Properties predicted by machine learning for real and hypothetical materials.

ML-DFT-r2SCAN gives Sr3Ca9Zn12As3P (space group R3m, No. 160) a minimum plasma frequency of 1.04 eV.
ML-DFT-r2SCAN predicts that Cd4P2BiSe (space group P2/m, No. 10) has a minimum plasma frequency of 1.89 eV.
ML-DFT-r2SCAN gives Ti2IrCu (space group P4/mmm) a minimum plasma frequency of 3.44 eV.
ML-DFT-r2SCAN gives ScFe6Sn5Ge (space group P-6m2, No. 187) a minimum plasma frequency of 1.79 eV.
ML-r2SCAN+rVV10 gives CuHfGeSe3 (space group Pmma, No. 51) a minimum plasma frequency of 0.86 eV.
ML-r2SCAN+rVV10 gives Ba2TiAl (space group R3m, No. 160) a minimum plasma frequency of 0.88 eV.
ML-DFT-r2SCAN gives Sr3Mg7ZnPd2 (space group Cm, No. 8) a minimum plasma frequency of 3.00 eV.
ML-DFT-r2SCAN gives Eu2Mn2Sn2O (space group I4/mmm, No. 139) a minimum plasma frequency of 0.80 eV.
ML-DFT-r2SCAN gives Sr3Mg3Ga (space group C2/m, No. 12) a minimum plasma frequency of 1.90 eV.
ML-DFT-r2SCAN predicts that YCo8P5 (space group Pmmn, No. 59) has a minimum plasma frequency of 1.11 eV.
ML-DFT-r2SCAN predicts that Al4RhNiAu2 (space group R-3m, No. 166) has a minimum plasma frequency of 6.08 eV.
ML-DFT-r2SCAN gives Ce3MgCoN3 (space group R3, No. 146) a minimum plasma frequency of 0.90 eV.
ML-r2SCAN+rVV10 predicts that Cr4Te8As3Pb4S2 (space group I4/mmm, No. 139) has a minimum plasma frequency of 0.67 eV.
ML-DFT-r2SCAN gives NbRhIr4 (space group Cmmm, No. 65) a minimum plasma frequency of 4.42 eV.
ML-DFT-r2SCAN predicts that CaGeSi (space group P4/nmm) has a minimum plasma frequency of 2.64 eV.
ML-DFT-r2SCAN gives La3RhIrNiSn3 (space group P-6) a minimum plasma frequency of 2.32 eV.
ML-DFT-r2SCAN predicts that Cr5Co11Ga8 (space group P-42m) has a minimum plasma frequency of 1.46 eV.
ML-DFT-r2SCAN gives Y4PtGa3 (space group Pmm2, No. 25) a minimum plasma frequency of 1.50 eV.
ML-DFT-r2SCAN gives SrCoAu4Al2 (space group P3m1, No. 156) a minimum plasma frequency of 2.00 eV.
ML-DFT-r2SCAN predicts that TcPd2InN (space group C2/m, No. 12) has a minimum plasma frequency of 3.01 eV.
ML-DFT-r2SCAN predicts that LaNi2As2 (space group P4/nmm) has a minimum plasma frequency of 2.64 eV.
ML-DFT-r2SCAN predicts that YTiP (space group Pnma, No. 62) has a minimum plasma frequency of 1.12 eV.
ML-DFT-r2SCAN predicts that Tl2InSb10As5F3 (space group P3m1, No. 156) has a minimum plasma frequency of 0.61 eV.
ML-DFT-r2SCAN gives Ba3Pt8P (space group R3m, No. 160) a minimum plasma frequency of 2.26 eV.
ML-DFT-r2SCAN gives EuAgOSe (space group P4/nmm) a minimum plasma frequency of 0.75 eV.
ML-DFT-r2SCAN predicts that Ca2Fe3CuZn4 (space group P-4m2) has a minimum plasma frequency of 2.27 eV.
ML-DFT-r2SCAN predicts that Cr4Ni9Ag3S16 (space group P-3m1) has a minimum plasma frequency of 0.66 eV.
ML-DFT-r2SCAN predicts that Nb19Ge6B3N11 (space group P-3m1, No. 164) has a minimum plasma frequency of 2.07 eV.
ML-DFT-r2SCAN gives Pt2MnCr3Se8 (space group Pmc21, No. 26) a minimum plasma frequency of 1.18 eV.
ML-DFT-r2SCAN predicts that Sc2Zn3Ge (space group Pmm2, No. 25) has a minimum plasma frequency of 3.72 eV.
ML-DFT-r2SCAN gives La2Co4GeP3 (space group P-4m2, No. 115) a minimum plasma frequency of 2.11 eV.
ML-DFT-r2SCAN predicts that Ca3YB2W (space group C2/m, No. 12) has a minimum plasma frequency of 1.66 eV.